Surrogate-model predictions

Within surrogate r2SCAN+rVV10, the cubic V3Sn(100)/tetragonal TaO2(100) interface is found to have a separation work of 2.62 J/m2. I4/mcm W2B(101) on I4/mmm TiGa3(112) was studied in surrogate r2SCAN+rVV10, where its separation work equals 3.88 J/m2.